ML estimates (not simulated directly):

| crystal | symmetry | system | functional | surface energy [J/m²] |
|---|---|---|---|---|
| PtSbBr | Pmmn | (010) facet | ML-r²SCAN+rVV10 | 0.19 |
| BiGa7Ta8O32 | Cm | (110) surface | ML-DFT (r2SCAN) | 0.98 |
| YZrCu | P4/nmm | (113) facet | ML-DFT (r2SCAN) | 1.49 |
| Mn2SeS | P2_1/m | (103) facet | ML-r²SCAN+rVV10 | 0.59 |
| Ca3La12Ni5C15 | P2 | (30-1) facet | ML-DFT (r2SCAN) | 0.94 |
| BaMg2N2 | P-3m1 | (0001) surface | ML-DFT (r2SCAN) | 0.74 |
| Y2MgCrC2N2 | P6_3/mmc | (0001) facet | ML-DFT (r2SCAN) | 1.57 |
| Na2MoS4 | Fd-3m | (110) facet | ML-DFT (r2SCAN) | 0.26 |
| Cs7TlSbTe4F23 | P1 | (01-1) facet | ML-r²SCAN+rVV10 | 0.19 |
| CoNiZn2 | Fm-3m | (100) facet | ML-DFT (r2SCAN) | 2.05 |
| CoCu4As | P2_1/m | (001) facet | ML-DFT (r2SCAN) | 1.06 |
| Na12Co5Sn31 | C2 | (201) facet | ML-DFT (r2SCAN) | 0.45 |